Machine-learning estimates for possibly hypothetical materials (not simulated directly).

Calculations on Zr2Si3 [P4/m, #83] with ML-DFT (r2SCAN) yield a L* of 77.5.
Calculations on Ca5Sn [P4/mmm, #123] with ML-DFT (r2SCAN) yield a L* of 79.9.
With ML-DFT (r2SCAN), we obtain for Ca2Pd6SiB [R-3m, #166] a L* of 77.9.
With ML-DFT (r2SCAN), we obtain for MnAs4Pt3 [P63/mmc] a L* of 80.2.